Estimates, from a fitted model

For each compound: ML-estimated forbidden gap [eV]; ML-estimated thermal conductivity [W/(m K)]
Cs2Na2Fe2S5: 1.39 1.4
Cu₀.₄₂Bi₁.₈₈Sb₀.₁₂Se₃: 0.63 0.65
Ca₂B₆H₄O₁₃: 7.06 2.6
HgTlSeS: 1.27 0.47
ZnW₀.₅Mo₀.₅O₄ (P2/c, monoclinic): 3.22 2.6
Rh₄ZrS₄O₄: 1.11 4.6
ZnYb₂SrO₅: 3.75 2.8
CaAgAs₀.₉P₀.₁: 0.53 1.4
Ba0.75Ca0.25RbB5S9: 3.03 1.5
Nb₂Na₃AsS₁₁: 2.05 1.2
Na0.95K0.05ClO4: 7.75 1.9
HfS₁.₄Se₀.₆: 1.65 5.7
Al₂Sb₂Cl₂O₇: 3.88 5.0
Gd₂Ba₃O₅F₂: 5.26 1.4
La₁.₇₈Sr₀.₂₂VO₄: 1.80 2.6
LiScSnSe4: 1.18 1.3